Estimated by a model fitted to DFT

formula, method, remark, separation work [J/m²]
tantalum (111) (Im-3m) deposited on SrZrN2 (10-14) (R-3m), ML-r²SCAN+rVV10, this method failed a lab check: work of separation, 2.15
TaNi2 (112) (I4/mmm) deposited on gallium selenide (0001) (P63/mmc), ML-r²SCAN+rVV10, this method failed a lab check: work of separation, 1.09
Pm-3m ThRh3(110) on Pca21 HfO2(110), ML-r²SCAN+rVV10, this method failed a lab check: work of separation, 2.1
tantalum hemicarbide (01-11) (P-3m1) deposited on Cu3Au (110) (Pm-3m), ML-r²SCAN+rVV10, -, 3.16
Ag3Sn (001) (Pmmn) deposited on Al5C3N (0001) (P63/mmc), ML-r²SCAN+rVV10, this method failed a lab check: work of separation, 0.83
P63/mmc Ti3AlC2(0001) on P4/nmm BaHBr(001), ML-r²SCAN+rVV10, this method failed a lab check: work of separation, 0.8
platinum manganese (110) (P4/mmm) deposited on indium tantalate (11-1) (P2/c), ML-r²SCAN+rVV10, this method failed a lab check: work of separation, 1.47
cobalt monoboride (110) (Pnma) deposited on titanium nitride (100) (Fm-3m), ML-r²SCAN+rVV10, -, 2.61
Sr2Nb5O9 (001) (P4/mmm) deposited on zirconium disilicide (010) (Cmcm), ML-r²SCAN+rVV10, -, 1.96
Pd3Sn (100) (Pm-3m) deposited on barium tritelluride (100) (P-421m), ML-r²SCAN+rVV10, this method failed a lab check: work of separation, 2.14
Fm-3m SnF3(110) on P6222 CrSi2(10-10), ML-r²SCAN+rVV10, -, 2.22
CsAgO (110) (I4/m) deposited on thallium bromide (110) (Pm-3m), ML-r²SCAN+rVV10, -, 0.47